Surrogate-model predictions for possibly hypothetical materials

With ML-r2SCAN+rVV10, we obtain for the rock-salt InTe(100)/cubic KZnF3(100) interface (remark: this method failed a lab check) an ideal work of separation (W_sep) of 0.43 J/m². Calculations on the rhombohedral YI3(0001)/tetragonal Nb3Si2(110) interface with ML-r2SCAN+rVV10 (remark: this method failed a lab check) yield an ideal work of separation (W_sep) of 0.82 J/m². Calculations on the rhombohedral Sr2NI(10-14)/CdSb-type ZnAs(100) interface with ML-r2SCAN+rVV10 (remark: this method failed a lab check) yield an ideal work of separation (W_sep) of 0.68 J/m². Calculations on the cubic KBr(100)/rhombohedral BaNiF6(11-20) interface with ML-r2SCAN+rVV10 (remark: this method failed a lab check) yield an ideal work of separation (W_sep) of 0.31 J/m².